Neural-network predictions for possibly hypothetical materials (not simulated directly)

compound & space group & case & theory & remark & result \\
\hline
K1 La1 Na1 Nb1 O5 & P4/nmm, #129 & F at the O position & ML-r²SCAN with HSE06 band edges & further charges may be stable & (+/0) charge transition level above the VBM 4.10 eV \\
Se-As-Sn glass (42 at.% As and 11 at.% Sn, balance Se) & - & - & ML-r²SCAN & a learned potential made the glass & dielectric constant κ (static) 16.2 \\
hafnium yttrium strontium oxide glass (Hf$_{0.61}$Y$_{0.33}$Sr$_{0.06}$O$_{1.775}$) & - & - & ML-r²SCAN+rVV10 & a learned potential made the glass & volumetric mass density 7.78 g/cm3 \\
amorphous Ti50Zn36Ga8Ge6 oxide & - & - & ML-r²SCAN+rVV10 & a learned potential made the glass & elastic modulus 107 GPa \\
Bi1 O4 Sm1 & I4$_{1}$/acd, #142 & v$_{Sm}$ migration, ion charge: 2, path: the easiest & ML-r²SCAN on a learned potential's paths & - & migration barrier E$_{m}$ 2.61 eV \\
TiAl$_{3}$/BeTe(110) contact & - & - & ML-r²SCAN with HSE06 band edges & this method failed a lab check & n-type barrier height 1.56 eV \\
Ga$_{0.5625}$In$_{0.4375}$P–AlSb$_{0.25}$As$_{0.75}$ heterointerface on GaAs(001) & - & - & ML-HSE06 with spin–orbit coupling & this method failed a lab check & valence band offset (In$_{0.4375}$Ga$_{0.5625}$P relative to AlAs$_{0.75}$Sb$_{0.25}$) -0.42 eV \\
cubic RbMnF$_{3}$(100) deposited on rhombohedral KPrS$_{2}$(10$\bar{1}$4) & - & - & ML-r²SCAN+rVV10 with HSE06 band edges & 4f levels left out & valence band offset (RbMnF$_{3}$ relative to KPrS$_{2}$) -1.33 eV \\
Dy1 O2 Rb1 & R$\bar{3}$m, #166 & Zr at the Dy position & ML-DD-RSH-CAM & further charges may be stable; 4f levels left out & (+/0) charge transition level above the VBM 6.12 eV \\
Mg6HfS8 & R-3m & at 300 K & ML-r²SCAN+rVV10 & - & lattice thermal conductivity κ$_{pure}$ of isotopically pure material 4.0 W/m-K \\
SbON & P2 & - & ML-HSE06, on the structure from r²SCANh & - & HSE06 electronic dielectric constant 4.79 \\
Ag4 B4 Bi1 Te16 Zn7 & I$\bar{4}$, #82 & - & ML-HSEsol & - & estimated VBM–CBM gap 0.07 eV \\
Al4 As1 Sb3 & I$\bar{4}$2m, #121 & As antisite on the Al site & ML-HSE & further charges may be stable & (+/0) charge transition level above the VBM 0.75 eV \\
In1 O2 Pd1 & R$\bar{3}$m, #166 & neutral In vacancy defect, In-rich chemical potentials & ML-r²SCAN+U & - & formation energy E$_{f}$ 5.89 eV \\
Al2 Na2 S6 Sn1 & C2/m, #12 & - & ML-r²SCAN & - & estimated VBM–CBM gap 2.23 eV \\
β-AlGaO$_{3}$–β-Ga$_{0.5}$Al$_{1.5}$O$_{3}$ heterointerface on β-Al$_{0.75}$In$_{0.25}$GaO$_{3}$(001) & - & - & an ML model of a dielectric-dependent hybrid with spin–orbit coupling & this method failed a lab check & conduction band offset (β-Al$_{1.5}$Ga$_{0.5}$O$_{3}$ relative to β-AlGaO$_{3}$) 0.37 eV \\